Machine-learning estimates, not calculations

Formula  Symmetry  System  Functional  Remark  Result
CaF2  Fm-3m  first-neighbour pair formed by the F monovacancy and one Sb atom in place of a host Ca atom  ML-predicted HSE06  shallow levels aren't counted  thermodynamic charge transition level (0/-1) from the valence band 7.47 eV
β-Si3N4  -  1NN complex of a single N vacancy with substitutional S on the N site  estimated HSE06  -  complex binding energy, S_N(-1) + v_N(-2) → S_N–v_N(-3) 1.41 eV
cuprite Cu2O  -  Li on Cu's site next to Re on Cu's site  surrogate HSE06  shallow levels aren't counted  transition level for +1/0 relative to the VBM 1.66 eV
rutile TiO2  -  first-neighbour pair formed by the Al_Ti substitutional defect and Ge substituting for Ti  ML-HSE06  -  binding energy (positive if they attract) (Al_Ti(-1) + Ge_Ti(0) → Al_Ti–Ge_Ti(-1)) -0.05 eV
bixbyite In2O3  -  nearest-neighbor pair of substitutional Nb on the In sublattice and a C_O substitution  surrogate HSE06  -  binding energy of the neutral pair 0.96 eV
wurtzite GaN  -  V_Ga-Li_i pair  ML-predicted HSE06  -  E_B (neutral) 3.62 eV
SiC  P63mc  Mo migration by the vacancy mechanism, 4H, on C's site, paired with a vacancy of C, charge 0  ML-predicted r2SCAN  -  migration barrier 4.91 eV
BAs  F-43m  lanthanum migration by the vacancy mechanism, zinc-blende, on B's site, paired with a vacancy of B, charge -1  ML-predicted HSE06  -  migration barrier 4 eV
alpha-quartz SiO2  -  As at a site normally held by Si and an interstitial K atom on neighbouring sites  ML-HSE06  shallow levels aren't counted  transition level above valence band (0/-2) 7.1 eV
zinc-blende GaSb  -  nearest-neighbor pair of a Te_Sb substitution and a P_Sb substitution  ML-predicted HSE06  -  pair binding energy at total charge +1 0.05 eV
germanium  -  complex of one N atom in an interstitial position and S at a site normally held by Ge at nearest-neighbour separation  estimated HSE06  -  binding energy (positive if they attract) (S_Ge(+1) + N_i(0) → S_Ge–N_i(+1)) 1.51 eV
sphalerite-type CdTe  -  substitutional manganese on the cadmium sublattice paired with substitutional phosphorus on the tellurium sublattice  estimated HSE06  -  binding energy (positive if they attract) (Mn_Cd(+1) + P_Te(-1) → Mn_Cd–P_Te(0)) 0.54 eV
alpha-Al2O3  R-3c  complex of substitutional Li on the Al sublattice and interstitial Cl  estimated HSE06  -  defect-pair binding energy for Li_Al(-2) + Cl_i(0) → Li_Al–Cl_i(-2) 0.74 eV
alpha-SnO  P4/nmm  Be in place of one Sn atom next to a P atom occupying a Sn site  ML-estimated HSE06  -  association energy for Be_Sn(0) + P_Sn(+1) → Be_Sn–P_Sn(+1) 0.42 eV
zinc-blende GaAs  F-43m  substitutional Cd on the Ga site and substitutional Ga on the As site on neighbouring sites  ML-HSE06  shallow levels aren't counted  E_C − ε(0/-1) 0.87 eV
polar orthorhombic HfO2  -  As atom occupying an O site next to Mg substituting for Hf  ML-predicted HSE06  shallow levels aren't counted  transition level above valence band (-1/-2) 3.15 eV
Si  Fd-3m  As_Si bound to a nearest-neighbour Si vacancy, q = +1, diamond-cubic  ML-estimated r2SCAN  -  activation energy for migration 1.18 eV
monoclinic ZrO2  -  Sc_Zr-Na_i pair  ML-estimated HSE06  shallow levels aren't counted  transition level for +1/0 relative to the VBM 0.4 eV
Hf0.5Zr0.5O2 in hafnia's polar orthorhombic form, with Hf and Zr in alternate (001) planes  -  Al_Zr-Mg_Zr complex  estimated HSE06  -  energy gain upon Al_Zr(0) + Mg_Zr(0) → Al_Zr–Mg_Zr(0) 1.42 eV
β-Ga2O3  -  Sn_Ga substitutional defect and the Ba_Ga substitutional defect on neighbouring sites  ML-HSE06  shallow levels aren't counted  ε(+1/0) − E_V 0.96 eV
InGaAs2  P-4m2  +1 state of mobile interstitial Ru, ordered zinc-blende  ML-estimated HSE06  -  diffusion barrier 0.65 eV
zinc-blende ZnS  F-43m  Ti_Zn substitution beside substitutional B on the Zn sublattice  ML-HSE06  -  neutral binding energy 0.59 eV
3C-GaP  -  interstitial P atom paired with Mn occupying one Ga site at nearest-neighbour distance  estimated HSE06  shallow levels aren't counted  ε(-1/-2) − E_V 1.96 eV
rhombohedral LaAlO3  -  Al_La-Ca_La complex  ML-HSE06  shallow levels aren't counted  energy of the +2/+1 transition above the valence band top 0.23 eV
ZnTe  F-43m  nearest-neighbor pair of a zinc vacancy and gallium on the zinc site  ML-estimated HSE06  shallow levels aren't counted  ε(+1/0) − E_V 0.07 eV
zinc-blende InP  -  empty P lattice site in the first coordination shell of B at a site normally held by In  ML-predicted HSE06  shallow levels aren't counted  transition level above valence band (+1/0) 1.27 eV
diamond  -  B on the C site next to an extra, interstitial Ni atom  estimated HSE06  shallow levels aren't counted  E(+1/0) − E_VBM 0.24 eV
BN  F-43m  1NN complex of Ta at a site normally held by B with La on the B sublattice  ML-predicted HSE06  -  energy released by the reaction La_B(0) + Ta_B(+2) → La_B–Ta_B(+2) 0.63 eV
bulk 2H-WSe2  -  nearest-neighbor pair of a Mn_W substitution and I substituting for Se  estimated HSE06  shallow levels aren't counted  position of the +2/+1 level above the VBM 0.03 eV
SiGe, ordered as zinc blende (the real alloy is random)  -  complex of substitutional B on the Ge site and I at a site normally held by Ge at nearest-neighbour separation  estimated HSE06  -  energy gain upon B_Ge(-1) + I_Ge(+2) → B_Ge–I_Ge(+1) 0.58 eV
BeO  P63mc  Ti migration by the vacancy mechanism, wurtzite, on Be's site, paired with a vacancy of Be, charge -2  ML-r2SCAN  -  migration barrier 2.28 eV
alpha-quartz GeO2  -  H at an interstitial site next to S substituting for O  ML-predicted HSE06  -  binding energy at E_F = the host's own trapped hole's level -1.04 eV